# Properties predicted by machine learning for known or invented materials (not first-principles results)

ML-DFT-r2SCAN predicts that Sb dissolved in Cu at 650 K has a ΔG_seg (bulk → GB) of -0.72 eV.
ML-DFT-r2SCAN predicts that B dissolved in Al at 650 K has a ΔG_seg (bulk → GB) of -0.80 eV.
ML-DFT-r2SCAN predicts that Tl dissolved in Au at 850 K has a ΔG_seg (bulk → GB) of -0.37 eV.
ML-DFT-r2SCAN predicts that C dissolved in Co at 900 K has a ΔG_seg (bulk → GB) of -0.64 eV.